Estimates, from a fitted model

# ML-estimated Vickers hardness [GPa]; ML-estimated atomic volume [Å³]; ML-estimated elastic modulus [GPa]; ML-estimated rigidity modulus [GPa]; ML-estimated melting temperature T_m [kelvin]
LuPt3B 6.0, 14.97, 206, 78, 1925
Ag12S13Sb4 1.13, 22.1, 17.7, 6.6, 766
Eu2Sn2S7 2.63, 23.1, 64, 25.2, 1282
Pd1.8704Cu0.8016Au0.48Sn0.848 3.73, 15.42, 122, 42.3, 1200
Na15Si4 1.16, 28.7, 20.7, 8.4, 735
Ga5Gd3S12 3.65, 21.7, 75, 29.7, 1397
Cu12Sb4Se13 1.97, 21.0, 32.8, 12.3, 866
SeNbTi 4.90, 17.69, 136, 53, 1961